{"formula": "monolayer GaS on Ru(10-11)", "xc": "ML-r²SCAN+rVV10", "unrelaxed separation energy per unit area [J m-2]": 1.32}
{"formula": "Hf(0001)/1L-GaTe contact", "xc": "ML-r²SCAN+rVV10", "unrelaxed separation energy per unit area [J m-2]": 1.83}